Estimates, from a fitted model

# ML-estimated formation enthalpy [eV per atom]; ML-estimated heat conductivity [W/(m K)]; ML-estimated shear modulus μ [GPa]; ML-estimated atomic volume [Å³]; ML-estimated highest phonon frequency [cm⁻¹]
Gd₂Ba₃O₅F₂: -3.60 1.39 40.5 18.09 560
EuPt₁.₄Si₀.₆: -1.07 11.5 43.5 20.3 260
Eu₂Ba₂SiSe₂O₁₂: -2.58 2.18 35.5 14.77 930
selenium disulphide (SeS₂): 0.00 2.19 7.3 25.9 430
CeLiF₄: -4.02 2.70 33.7 12.97 480
rhombohedral Al₃.₈₉C₁.₈₈N₁.₁₂ (R3̄m): -0.66 15.2 111 11.16 840
RhTmO₃: -2.52 4.67 85 11.10 650
cubic CoFe₉ (Im3̄m): -0.03 63 78 11.87 310